* Na4CeSc3S8 (space group R-3m): ML-HSE06 hybrid DFT estimated electronic band gap 2.20 eV
* C4H8K2N4NiO10 (space group P21/c), (011) surface, from the bulk band edges: ML-HSE06 hybrid DFT ionization potential 5.67 eV
* Ta2N(10-10)/SnO(001) Schottky contact: ML-r2SCAN+rVV10 with HSE06 band edges (remark: this method failed a lab check) electron Schottky barrier -0.13 eV
* Ti2ZrMn2AlC4 (space group P-6m2): ML-r2SCAN meta-GGA shear modulus 132 GPa
* film of Ir(111) on CoB(210): ML-r2SCAN+rVV10 (remark: this method failed a lab check) work of separation 4.81 J m-2
* Fm-3m Pt(110) on P42/mnm V8N(100): ML-r2SCAN+rVV10 (remark: this method failed a lab check) work of separation 6.18 J m-2
* a-Te33S30Ge16Si15Ga6: an ML model of a learned potential mass density 3.74 g/cc
* CaMg2SbF9 (space group I4mm): ML-r2SCAN meta-GGA shear modulus 31.6 GPa
* ordered AgThNTe0.5Se0.5 (space group P4mm): ML-r2SCAN meta-GGA estimated electronic band gap 1.25 eV
* TiN(100)/BAs(110) Schottky contact: ML-r2SCAN+rVV10 with HSE06 band edges (remark: this method failed a lab check) electron Schottky barrier 1.34 eV
* Cd(0001)/rhombohedral perovskite-type LaAlO3(10−10): ML-r2SCAN+rVV10 with HSE06 band edges electron Schottky barrier 1.48 eV
* crystalline Y/a-ZrO2: ML-r2SCAN meta-GGA (remark: a learned potential made the glass; this method failed a lab check) effective workfunction Φ_eff 3.51 eV
* W81Ir19 amorphous alloy: ML-r2SCAN meta-GGA (remark: a learned potential made the glass) formation energy E_f 0.26 eV/atom
* Fm-3m NaBr(100) on I4/mmm Cs2HgO2(001): ML-r2SCAN+rVV10 (remark: this method failed a lab check) work of separation 0.18 J m-2
* MgS0.875Te0.125/Si0.28125Ge0.71875 on Zn0.875Cd0.125Se(001): ML-HSE06 + SOC (remark: this method failed a lab check) CBM of Si0.28125Ge0.71875 relative to MgS0.875Te0.125 -0.46 eV
* RaSrWO5 (010) (space group Pmc2_1), from the bulk band edges: ML-HSE06 hybrid DFT ionization potential 6.03 eV
* O6H4Cu2N4S2 (space group P21/c): ML-r2SCAN+rVV10 m_h 6.0 m0
* Fm-3m PbSe(111) on I-42d AgGaS2(101): ML-r2SCAN+rVV10 (remark: this method failed a lab check) work of separation 0.48 J m-2
* KTa0.75Nb0.25O3/Sr0.5Pb0.5HfO3 heterojunction, pseudomorphic on K0.5Ag0.5NbO3(001): an ML model of a dielectric-dependent hybrid + SOC (remark: this method failed a lab check) CBM of Sr0.5Pb0.5HfO3 relative to KTa0.75Nb0.25O3 1.42 eV
* CdMo2O2F6 (space group P1): ML-r2SCAN+U m_e* 5.8 m0
* AuGa2 on AlN(0001): ML-r2SCAN meta-GGA interface energy per unit area 1.67 J m-2
* Dy3In2AuSe6S2 (space group Pmm2): ML-HSE06 hybrid DFT electronic part of the relative permittivity (ε_el) 7.42
* BaGeB4C32 (space group P21/c): ML-r2SCAN, quasi-harmonic to first order mean linear thermal expansion coefficient at 300 K from r2SCAN 3.3 ×10⁻⁶ K⁻¹
* Mg6AsPN2 (space group Pmn2_1): ML-r2SCAN+rVV10 estimated electronic band gap 2.06 eV